Estimated by a model fitted to DFT

- beta-Ga2O3 (C2/m), F on the O sublattice as a nearest neighbour of Sc occupying one Ga site: surrogate HSE06 binding energy when E_F lies at the host's own trapped hole's level 0.08 eV
- romarchite (SnO), complex of substitutional Al on the Sn sublattice and a Cl atom at an interstitial site: ML-estimated HSE06 binding energy of the +1 complex 0.66 eV